formula & symmetry & case & functional & remark & result \\
\hline
glassy Al$_{0.61}$Sr$_{0.29}$Si$_{0.1}$O$_{1.405}$ & - & - & ML-HSE & a learned potential made the glass & predicted energy gap including band tails 5.05 eV \\
glassy Ge$_{14}$Sb$_{13}$Te$_{73}$ & - & - & ML-r²SCAN & a learned potential made the glass & static relative permittivity ε$_{r}$ 36.2 \\
MnCoSn$_{4}$ & P4/mcc & (211) face & ML-r²SCAN & - & γ$_{surf}$ 0.73 J/m^2 \\
single-layer WSi$_{2}$N$_{4}$/tantalum (111) & - & - & ML-r2SCAN+rVV10 with HSE06 band edges & this method failed a lab check & Schottky barrier height for electrons 0.15 eV \\
Pd$_{2}$AgGe & P6$_{3}$/mmc & (10$\bar{1}$2) face & ML-r²SCAN & - & NH$_{3}$ adsorption energy using the regularized-restored SCAN (r²SCAN) functional -0.72 eV \\
Zr7PS12 & R-3 & - & ML-r²SCAN & - & room-temperature resistivity 122 μΩ-cm \\
Ta(La) alloy at 600 K & - & - & ML-r²SCAN & - & free energy of grain boundary segregation -1.35 eV \\
Hf$_{2}$TiS$_{6}$ & C2/m & Nb atom occupying a Ti lattice site ($\mathrm{Nb_{Ti}}$) & ML-HSE & further charges may be stable & (0/+) donor level above the valence band 0.90 eV \\